A (011)-oriented surface of BaRhGa (Pbcm) was studied in ML-DFT-r2SCAN, where its electron work function equals 2.17 eV.
barium in rhodium at 700 K was studied in ML-DFT-r2SCAN, where its segregation free energy at grain boundaries (ΔF$_{seg}$) equals -2.15 eV.
Within ML-r2SCAN with HSE06 band edges, Te on the As site (Te$_{As}$) in AuGeAs (C2) (remark: further charges may be stable) is found to have a transition level ε(+/0) measured from the VBM of 0.43 eV.
Interstitial Se in ZnBeSe2 (I-42d) was studied in ML-DFT-HSE06 (remark: further charges may be stable), where its transition level ε(+/0) measured from the VBM equals 0.55 eV.
Within ML-r2SCAN with HSE06 band edges, Sc on the Si site (Sc$_{Si}$) in Zn$_{2}$SiRu$_{4}$O$_{14}$ (Imm2) (remark: further charges may be stable) is found to have a transition level ε(0/-) measured from the VBM of 0.35 eV.
a-Zn$_{0.45}$Ti$_{0.42}$Sn$_{0.13}$O$_{1.55}$ was studied in ML-DFT-r2SCAN (remark: a learned potential made the glass), where its DC dielectric constant equals 20.3.
A neutral missing Sb atom (v$_{Sb}$) in KSbS$_{2}$ (R-3m) (Sb-rich) was studied in ML-r2SCAN+rVV10, where its formation energy E$_{f}$ equals 2.60 eV.
Within ML-DFT-r2SCAN, Ti in Cu at 700 K is found to have a segregation free energy at grain boundaries (ΔF$_{seg}$) of -0.43 eV.
Ti$_{8}$Mn$_{3}$Cu$_{3}$Ir$_{4}$ (Cm) was studied in ML-DFT-r2SCAN, where its bulk elastic modulus equals 162 GPa.
Within an ML model of the study of adsorption in HSE06+D4 (starting from r2SCAN's structures), the (110) surface of Sc3HfZrCN4 (Cmmm) is found to have a sulfur adsorption energy E$_{ads}$ at the HSE06-D4 level of -2.06 eV.
Within ML-DFT-r2SCAN, the dilute limit of Au doping in hafnium (P6$_{3}$/mmc) is found to have a solution enthalpy referenced to the pure solute element of -0.46 eV.
Within ML-DFT-r2SCAN, Sr5CaO6 (C2/m) is found to have an ε$_{∞}$ of 3.50.
Within ML-DFT-PBEsol, a (001)-oriented surface of HfMgTi$_{2}$Sb$_{2}$ (I4mm) is found to have a surface formation energy of 0.83 J/m2.
A Mg-on-Li antisite (Mg$_{Li}$) in Li$_{4}$Ca$_{2}$MgGe$_{2}$N$_{6}$ (C2/m) (optimal growth conditions for forming the defect) was studied in ML-r2SCAN with HSE06 band edges (remark: further charges may be stable), where its defect formation energy with E$_{F}$ halfway between the VBM and CBM equals 0.63 eV.
Cu2TaO3(AsO4) (Cm) was studied in ML-DFT-r2SCAN (remark: without LO-TO splitting), where its top zone-centre optical mode equals 940 cm^-1.
Within an ML model of a dielectric-dependent hybrid with spin–orbit coupling, the Ba$_{0.5}$Sr$_{0.5}$TiO$_{3}$/YInO$_{3}$ heterojunction on a (001) Ba$_{0.5}$Sr$_{0.5}$ZrO$_{3}$ substrate (remark: this method failed a lab check) is found to have a VBO (Ba$_{0.5}$Sr$_{0.5}$TiO$_{3}$ − YInO$_{3}$) of 0.45 eV.
Np$_{2}$Sc$_{6}$UO$_{18}$ (P-1) was studied in ML-DFT-r2SCAN (remark: without LO-TO splitting), where its top zone-centre optical mode equals 769 cm^-1.
Within ML-DFT-r2SCAN, Ga$_{6}$Ag$_{4}$Te$_{15}$S$_{6}$ (P4/nmm) is found to have an electron band mass of 0.40 m0.
Within ML-r2SCAN+rVV10, a (10-1)-oriented surface of alpha-potassium tetrabromozincate is found to have a surface formation energy of 0.19 J/m2.
Y2Co4SnSi3 (Amm2) was studied in ML-DFT-r2SCAN, where its bulk elastic modulus equals 131 GPa.
Within ML-r2SCAN+rVV10, LaOCl(001) covered by CuZn(110) (remark: this method failed a lab check) is found to have an interface separation energy of 0.30 J/m2.
Within ML-r2SCAN+rVV10, Cs$_{2}$SnTe$_{4}$Se$_{4}$ (P1) is found to have a bulk elastic modulus of 12.9 GPa.
A (001)-oriented surface of Ca$_{3}$Pd$_{2}$Sb$_{4}$ (C2/m) was studied in ML-DFT-r2SCAN, where its hydrogen adsorption energy calculated with the r²SCAN functional equals -0.03 eV.
A (01-12)-oriented surface of zinc tetrafluoroberyllate (P3$_{1}$21) was studied in ML-r2SCAN+rVV10, where its VBM depth below vacuum equals 9.31 eV.
Within ML-DD-RSH-CAM, Ru on the S site (Ru$_{S}$) in CuAlGeS$_{4}$ (I-4) (remark: further charges may be stable) is found to have a transition level ε(0/-) measured from the VBM of 2.65 eV.
a-As$_{3}$Ge$_{17}$Si$_{17}$Te$_{63}$ was studied in ML-DFT-HSE06 (remark: a learned potential made the glass), where its estimated E$_{gap}$ (excl. tail states) equals 1.45 eV.
Within ML-DFT-r2SCAN, Hf2CoRhBi2 (Pm) (temperature: 300) is found to have an isotope-pure κ$_{ph}$ at T = 300 K, averaged over directions (BTE, r2SCAN) of 10.5 W m-1 K-1.
Ta$_{9}$As (P4/nmm) was studied in ML-r2SCAN+rVV10, where its bare plasma frequency ω$_{pl}$ equals 4.48 eV.
Within ML-r2SCAN+rVV10, the ZrN(100) [Fm-3m]/Lu(0001) [P6$_{3}$/mmc] interface (remark: this method failed a lab check) is found to have a work of separation per unit area of 2.58 J/m2.
The dilute limit of Al doping in tungsten was studied in ML-DFT-r2SCAN, where its solution enthalpy referenced to the pure solute element equals 0.02 eV.
Ba3Pt8Zn (R3m) was studied in ML-DFT-r2SCAN, where its bulk elastic modulus equals 126 GPa.
Within ML-DFT-r2SCAN, Ca$_{5}$Mg$_{2}$Mn$_{2}$N$_{8}$ (Pnna) is found to have a formation energy per atom of -0.95 eV/atom.